Properties predicted by machine learning for materials that may not exist (not simulated directly):

Calculations on Tl$_{2}$Ag$_{2}$ZrTe$_{4}$ (thallium silver zirconium telluride) (space group No. 21) (300 K) with ML-r2SCAN+rVV10 yield a 90% thermal conductivity accumulation frequency of 92 cm-1. With ML-r²SCAN, we obtain for LiCsF4 (space group I4/mcm) (at 300 K) a 90% thermal conductivity accumulation frequency of 174 cm-1. With ML-r²SCAN, we obtain for TiGeO4 (space group Pbcn) (at 300 K) a 90% thermal conductivity accumulation frequency of 283 cm-1. Calculations on CuPHfS$_{4}$ (space group No. 74) (300 K) with ML-r²SCAN yield a 90% thermal conductivity accumulation frequency of 93 cm-1. With ML-r²SCAN, we obtain for NaCuZrS3 (space group Cmcm) (at 300 K) a 90% thermal conductivity accumulation frequency of 182 cm-1. Calculations on ZnMnWO$_{6}$ (zinc manganese tungsten oxide) (space group No. 102) (300 K) with ML-r2SCAN+U yield a 90% thermal conductivity accumulation frequency of 193 cm-1. With ML-r²SCAN, we obtain for Cu$_{2}$CdSiSe$_{4}$ (space group No. 121) (300 K) a 90% thermal conductivity accumulation frequency of 59.6 cm-1. With ML-r2SCAN+U, we obtain for triclinic NiV$_{2}$O$_{6}$ (300 K) a 90% thermal conductivity accumulation frequency of 224 cm-1. Calculations on BaTh2GeNb2O12 (space group C2/c, No. 15) (at 300 K) with ML-r2SCAN+U yield a 90% thermal conductivity accumulation frequency of 268 cm-1. With ML-r²SCAN, we obtain for MgVZn$_{2}$Ge$_{2}$N$_{6}$ (space group No. 2) (300 K) a 90% thermal conductivity accumulation frequency of 149 cm-1. With ML-r²SCAN, we obtain for Gd3TeSeSN (space group P-1) (at 300 K) a 90% thermal conductivity accumulation frequency of 130 cm-1. With ML-r²SCAN, we obtain for HfSnO$_{4}$ (hafnium tin oxide) (space group No. 65) (300 K) a 90% thermal conductivity accumulation frequency of 221 cm-1. With ML-r²SCAN, we obtain for InSi3C3N (space group Pm) (at 300 K) a 90% thermal conductivity accumulation frequency of 304 cm-1. With ML-r2SCAN+U+rVV10, we obtain for CsBr$_{3}$ (cesium bromide) (space group No. 193) (300 K) a 90% thermal conductivity accumulation frequency of 72.3 cm-1. Calculations on BaNi$_{2}$F$_{6}$ (barium nickel fluoride) (space group No. 162) (300 K) with ML-r2SCAN+U yield a 90% thermal conductivity accumulation frequency of 162 cm-1. Calculations on GeN (space group R-3m) (at 300 K) with ML-r2SCAN+rVV10 yield a 90% thermal conductivity accumulation frequency of 204 cm-1. With ML-r2SCAN+rVV10, we obtain for Na4EuP2S8 (space group P-1) (at 300 K) a 90% thermal conductivity accumulation frequency of 125 cm-1. With ML-r2SCAN+rVV10, we obtain for Na$_{2}$Li$_{11}$Ag$_{11}$P$_{8}$ (sodium lithium silver phosphide) (space group No. 2) (300 K) a 90% thermal conductivity accumulation frequency of 146 cm-1. Calculations on Ba$_{3}$MnTi$_{2}$O$_{9}$ (barium manganese titanium oxide) (space group No. 164) (300 K) with ML-r2SCAN+U yield a 90% thermal conductivity accumulation frequency of 268 cm-1. Calculations on Ba$_{2}$SnCl$_{6}$ (barium tin chloride) (space group No. 162) (300 K) with ML-r2SCAN+rVV10 yield a 90% thermal conductivity accumulation frequency of 120 cm-1. Calculations on InPo$_{3}$F$_{15}$ (space group No. 167) (300 K) with ML-r²SCAN yield a 90% thermal conductivity accumulation frequency of 209 cm-1. Calculations on Ca$_{2}$CoNbO$_{6}$ (calcium cobalt niobium oxide) (space group No. 225) (300 K) with ML-r2SCAN+U yield a 90% thermal conductivity accumulation frequency of 353 cm-1. Calculations on Bi$_{2}$NiO$_{4}$ (bismuth nickel oxide) (space group No. 130) (300 K) with ML-r²SCAN yield a 90% thermal conductivity accumulation frequency of 179 cm-1. With ML-r2SCAN+rVV10, we obtain for Li2YAlO4 (space group I-4) (at 300 K) a 90% thermal conductivity accumulation frequency of 192 cm-1.